crystal  symmetry  system  theory  remark  charge-state transition level (0/+1) referenced to the VBM [eV]
Ag$_3$Cs$_2$Hf$_2$N$_2$O$_{14}$V$_4$  P$\bar{1}$  O-site S  ML-HSE06  further charges may be stable  0.65
Cl$_6$Cs$_2$ErK  Fm$\bar{3}$m  Cl self-interstitial  ML-r2SCAN+rVV10 with HSE06 band edges  further charges may be stable; 4f levels left out  1.41
N$_2$P$_2$PtSSnSr$_6$  P31m  N vacancy  ML-HSE06  further charges may be stable  1.18
LaO$_6$OsSr$_2$  P2$_1$/c  O-site N  ML-DD-RSH-CAM  further charges may be stable  1.46
B$_4$BaBi$_2$O$_{10}$  P2$_1$/c  Bi-site Ge  ML-DD-RSH-CAM  further charges may be stable  2.69
cubic F$_{10}$KY$_3$  -  Y-site Nd  ML-r2SCAN with HSE06 band edges  further charges may be stable; 4f levels left out  2.14
HgSe$_3$Zn$_2$  Cc  Hg-site Ca  ML-HSE06  further charges may be stable  0.01
Bi$_9$Ga$_3$NaPrTe$_{20}$  I4/mcm  Na vacancy  ML-r2SCAN+rVV10 with HSE06 band edges  further charges may be stable; 4f levels left out  0.01
CoNbO$_4$  C2/m  O-site N  ML-r2SCAN with HSE06 band edges  further charges may be stable  0.85
Li2Mg2(SO4)3  Pbcn  P on O's site  ML-r2SCAN with HSE06 band edges  further charges may be stable  3.46
Al$_2$Ba$_2$CaP$_4$  C2/m  Ca-site Y  ML-r2SCAN+rVV10 with HSE06 band edges  further charges may be stable  0.99
Ca$_2$GeO$_4$ (dicalcium germanate)  Imma  O self-interstitial  ML-r2SCAN with HSE06 band edges  further charges may be stable  1.06
Ba$_2$Sc$_2$Se$_5$  Pnna  Sc-site Nd  ML-DD-RSH-CAM  further charges may be stable; 4f levels left out  0.03
C$_7$H$_7$NS$_5$  P2$_1$/c  C vacancy  ML-HSE06  further charges may be stable  0.01
Zn2Sn2BiPO10  P21  Ag on Zn's site  ML-r2SCAN with HSE06 band edges  further charges may be stable  0.93
Ba$_2$Sb$_2$Zn  Ibam  Zn-site vanadium  ML-r2SCAN+rVV10 with HSE06 band edges  further charges may be stable  0.37